Neural-network predictions.

When Sc4PdGaAc2 [R-3m] is calculated with ML-r2SCAN, the C11 is 90 GPa. When GeMnV [No. 189] is calculated with ML-r2SCAN, the C11 is 205 GPa. When Au2NpY [No. 123] is calculated with ML-r2SCAN, the C11 is 125 GPa. When CoNbTe5 [No. 63] is calculated with ML-r2SCAN+rVV10, the C11 is 75 GPa.